Values estimated by a neural network for known or invented materials (not first-principles results):

According to an ML model of a learned potential, GeSiTeSe glass (atomic ratio Ge:Si:Te:Se = 11:8:59:22) has a density of 4.83 g/cm3.

At the ML model of a learned potential level, amorphous As54Sb6S40 shows a density of 3.64 g/cm3.

According to an ML model of a learned potential, amorphous Al43Si33Ti13Sc11 oxide has a density of 2.80 g/cm3.

At the ML model of a learned potential level, Si–Sr–Ta–O glass (24.3 at.% Si, 5.1 at.% Sr, 4.8 at.% Ta and 65.8 at.% O) shows a density of 3.33 g/cm3.